Wherever a method is named below, the value is a machine-learned estimate of what it would give, not a calculation or measurement. Some random noise has been added.

Result for a defect pair in SiGe, ordered as zinc blende (the real alloy is random) with S at a site normally held by Si next to an extra Cr atom between lattice sites, ML-HSE06 level, neutral binding energy (referenced to the two isolated neutral defects, positive if pairing is favoured): 0.52 eV.
For a system consisting of BeO (P63mc) containing the Pt_i defect and an extra Pt atom between lattice sites as nearest neighbours, the ML-HSE06 binding energy (neutral pair relative to its separate neutral parts, positive if bound) is about 3.65 eV.
The ML-r2SCAN functional places the interfacial dopant segregation energy for interstitial F located at the Ge(001)/V3Si (A15) boundary (remark: an idealized interface) at -0.80 eV.
Estimated relaxed film-substrate work of separation for the Ta(110)-on-MoSi2(001) (molybdenum disilicide structure) interface carrying a sheet density of 5.4e14 Mg atoms per cm² (remark: not checked against measurements) (ML-r2SCAN): 2.6 J/m2.
